Estimated by a model fitted to DFT

LaMg(110)/Mg₂Sn(110) was studied in ML-r2SCAN+rVV10 (remark: this method failed a lab check: work of separation), where its work of separation (WoS) equals 1.54 J/m2. Pm-3m YAg(110) on P2/c Lu2WO6(100) was studied in ML-r2SCAN+rVV10 (remark: this method failed a lab check: work of separation), where its work of separation (WoS) equals 1.82 J/m2. CuInTe₂(001)/TmNiSb(100) was studied in ML-r2SCAN+rVV10, where its work of separation (WoS) equals 1.76 J/m2. WTe₂(001)/SiC(111)B [F-43m] was studied in ML-r2SCAN+rVV10 (remark: this method failed a lab check: work of separation), where its work of separation (WoS) equals 0.78 J/m2. I-4 Ti3Ge(101) on Pnna BiNbO4(010) was studied in ML-r2SCAN+rVV10 (remark: this method failed a lab check: work of separation), where its work of separation (WoS) equals 2.88 J/m2. TlBiS₂(10-14)/As₂O₅(100) was studied in ML-r2SCAN+rVV10, where its work of separation (WoS) equals 1.24 J/m2. PdSb₂(110)/Nb₃B₄(001) was studied in ML-r2SCAN+rVV10, where its work of separation (WoS) equals 3.14 J/m2. Within ML-r2SCAN+rVV10, LaSF(001)/RuGa₂(001) is found to have a work of separation (WoS) of 1.19 J/m2. Ta₅Si₃(101)/tetragonal MoO₂(101) was studied in ML-r2SCAN+rVV10, where its work of separation (WoS) equals 3.57 J/m2. Sn(101)/NbSb₂(10-1) was studied in ML-r2SCAN+rVV10, where its work of separation (WoS) equals 0.95 J/m2. TaMoN(001)/hexagonal Co(0001) was studied in ML-r2SCAN+rVV10, where its work of separation (WoS) equals 2.25 J/m2. Within ML-r2SCAN+rVV10, Cr₃C(010)/Th(111) is found to have a work of separation (WoS) of 3.74 J/m2. Within ML-r2SCAN+rVV10, I4/mmm VNi3(112) on Pm-3m TiIr3(110) is found to have a work of separation (WoS) of 5.04 J/m2. TaTe₂(20-1)/NbAu₂(11-20) was studied in ML-r2SCAN+rVV10, where its work of separation (WoS) equals 1.4 J/m2. Within ML-r2SCAN+rVV10, CrB₄(101)/ZrRu(110) is found to have a work of separation (WoS) of 4.03 J/m2. Within ML-r2SCAN+rVV10, TiRu(111)/RbI(100) (remark: this method failed a lab check: work of separation) is found to have a work of separation (WoS) of 0.75 J/m2. Pr₂O₂Se(01-11)/La₂O₂Te(102) was studied in ML-r2SCAN+rVV10, where its work of separation (WoS) equals 0.84 J/m2. Within ML-r2SCAN+rVV10, P-31c Ti6O(0001) on Cmc21 Al4CO4(110) (remark: this method failed a lab check: work of separation) is found to have a work of separation (WoS) of 2.17 J/m2. Rh(100)/Ta(110) was studied in ML-r2SCAN+rVV10, where its work of separation (WoS) equals 6.62 J/m2. Within ML-r2SCAN+rVV10, PtS(110)/SrSi₆N₈(110) is found to have a work of separation (WoS) of 2.29 J/m2. HoRh(110)/CdTe(100) was studied in ML-r2SCAN+rVV10 (remark: this method failed a lab check: work of separation), where its work of separation (WoS) equals 1.63 J/m2. cubic CdS(100)/FeAs₂(101) was studied in ML-r2SCAN+rVV10, where its work of separation (WoS) equals 1.24 J/m2. Bi(01-12)/NbAu₂(10-10) was studied in ML-r2SCAN+rVV10, where its work of separation (WoS) equals 2.58 J/m2. MoB₂(01-12)/HfH₂(112) was studied in ML-r2SCAN+rVV10, where its work of separation (WoS) equals 3.09 J/m2. I4/mmm TaNi2(110) on Im-3m W(110) was studied in ML-r2SCAN+rVV10, where its work of separation (WoS) equals 5.36 J/m2. a Bi(0001) coating on MoO₃(100) was studied in ML-r2SCAN+rVV10 (remark: this method failed a lab check: a work of adhesion's change between two substrates), where its interfacial cleavage energy equals 0.52 J/m2. Within ML-r2SCAN+rVV10, SmRh(100)/Ni(111) is found to have a work of separation (WoS) of 3.9 J/m2. TbPO₄(110)/AlGaN₂(110) [wurtzite (10-10)] was studied in ML-r2SCAN+rVV10, where its work of separation (WoS) equals 1.26 J/m2. Within ML-r2SCAN+rVV10, Al(110)/GaAs(111)B (remark: this method failed a lab check: work of separation) is found to have a work of separation (WoS) of 1.55 J/m2. Within ML-r2SCAN+rVV10, Rb₂Te(110)/RbI(110) is found to have a work of separation (WoS) of 0.26 J/m2. Within ML-r2SCAN+rVV10, Ti(0001)/KrF₂(101) (remark: this method failed a lab check: work of separation) is found to have a work of separation (WoS) of 10.24 J/m2. Within ML-r2SCAN+rVV10, P213 CoSi(111) on Fm-3m PbSe(100) (remark: this method failed a lab check: work of separation) is found to have a work of separation (WoS) of 1.7 J/m2.